compound; theory; remark; estimated Tauc gap [eV]
a-Ge44Ni26Sb20Te10; ML-r2SCAN with HSE06's shift; "a learned potential made the glass; this method failed a lab check"; 0.93
a-Sb36Se43Te21; ML-r2SCAN with HSE06's shift; "a learned potential made the glass; this method failed a lab check"; 1.03
a-Lu2O3-SrO-La2O3-Ga2O3 (30.5 mol% SrO, 13.6 mol% La2O3 and 5.9 mol% Ga2O3, balance Lu2O3); ML-r2SCAN with HSE06's shift; "a learned potential made the glass; this method failed a lab check"; 4.77
amorphous Si50W50 oxynitride with 19% N; ML-r2SCAN with HSE06's shift; "a learned potential made the glass; this method failed a lab check"; 3.68
amorphous Si74Zr26 oxide; ML-r2SCAN with HSE06's shift; "a learned potential made the glass; this method failed a lab check"; 5.94
amorphous La43Hf39Zr18 oxide; ML-r2SCAN with HSE06's shift; "a learned potential made the glass; this method failed a lab check"; 5.34
a-Te0.85Ge0.15O2; ML-r2SCAN with HSE06's shift; "a learned potential made the glass; this method failed a lab check"; 3.65
a-GeO2-Sc2O3-BaO (17.6 mol% Sc2O3 and 8.2 mol% BaO, balance GeO2); ML-r2SCAN with HSE06's shift; "a learned potential made the glass; this method failed a lab check"; 4.88
a-Ga43S26Te31; ML-r2SCAN with HSE06's shift; "a learned potential made the glass; this method failed a lab check"; 1.26
amorphous As34Al12Se54; ML-r2SCAN with HSE06's shift; "a learned potential made the glass; this method failed a lab check"; 1.59
a-GeO2-Y2O3 (29 mol% Y2O3, balance GeO2); ML-r2SCAN with HSE06's shift; "a learned potential made the glass; this method failed a lab check"; 4.84
a-Si0.59Sr0.31Al0.1OxNy (N/(N+O) = 0.36); ML-r2SCAN with HSE06's shift; "a learned potential made the glass; this method failed a lab check"; 4.95
a-Si0.73B0.27OxNy (N/(N+O) = 0.7); ML-r2SCAN with HSE06's shift; "a learned potential made the glass; this method failed a lab check"; 4.67
a-GeOxNy (N/(N+O) = 0.25); ML-r2SCAN with HSE06's shift; "a learned potential made the glass; this method failed a lab check"; 3.65
a-As26Ga15Te59; ML-r2SCAN with HSE06's shift; "a learned potential made the glass; this method failed a lab check"; 0.74
a-Zr0.75Si0.25O2; ML-r2SCAN with HSE06's shift; "a learned potential made the glass; this method failed a lab check"; 5.28
amorphous Se88Ta12 oxynitride with 46% N; ML-r2SCAN with HSE06's shift; "a learned potential made the glass; this method failed a lab check"; 2.96
amorphous As9Te70Se21; ML-r2SCAN with HSE06's shift; "a learned potential made the glass; this method failed a lab check"; 0.61
a-Ta2O5-Nb2O5-TiO2 (39.8 mol% Nb2O5 and 14.8 mol% TiO2, balance Ta2O5); ML-r2SCAN with HSE06's shift; "a learned potential made the glass; this method failed a lab check"; 4.28
a-B2O3-In2O3-SnO2 (27.6 mol% SnO2 and 26.7 mol% In2O3, balance B2O3); ML-r2SCAN with HSE06's shift; "a learned potential made the glass; this method failed a lab check"; 3.67
amorphous WO3/Nb2O5-doped TeO2 (11 mol% WO3 and 9.9 mol% Nb2O5); ML-r2SCAN with HSE06's shift; "a learned potential made the glass; this method failed a lab check"; 3.54
a-MgO-SiO2-Al2O3 (30.3 mol% SiO2 and 12.4 mol% Al2O3, balance MgO); ML-r2SCAN with HSE06's shift; "a learned potential made the glass; this method failed a lab check"; 5.38
a-Ge17S25Te13W45; ML-r2SCAN with HSE06's shift; "a learned potential made the glass; this method failed a lab check"; 1.91
amorphous Ge23La77; ML-r2SCAN with HSE06's shift; "a learned potential made the glass; this method failed a lab check"; 2.14